# Predictions of a model fitted to DFT for possibly hypothetical materials

With ML-r2SCAN meta-GGA, we obtain for crystalline Mo3Ni on amorphous Al2O3 with 2 O/nm² between them (remark: a learned potential made the glass) a work of separation with slabs frozen at the interface geometry of 2.09 J m⁻². With ML-r2SCAN meta-GGA, we obtain for a-Al₂O₃ covered by W₃Os (remark: a learned potential made the glass) a work of separation with slabs frozen at the interface geometry of 2.53 J m⁻². Calculations on Zr3Lu on amorphous HfO2 with ML-r2SCAN meta-GGA (remark: a learned potential made the glass) yield a work of separation with slabs frozen at the interface geometry of 3.76 J m⁻². With ML-r2SCAN meta-GGA, we obtain for a-SiO₂ covered by Ti₃Ru (remark: a learned potential made the glass) a work of separation with slabs frozen at the interface geometry of 3.02 J m⁻².